Crystal; Symmetry; Functional; Heat of formation [eV per atom]
Sc5Zn7FePd3; P4/nmm; ML-r2SCAN; -0.50